Calculated results with some random noise added

approximate HSE run on ferroelectric orthorhombic hafnium oxide, (Ta_Hf–Y_Hf) defect complex (remark: some electrons of Ta_Hf–Y_Hf(-3) may be the host's own; some electrons of Ta_Hf–Y_Hf(-4) may be the host's own) finished: charge-state transition level (-3/-4) referenced to the VBM = 5.01 eV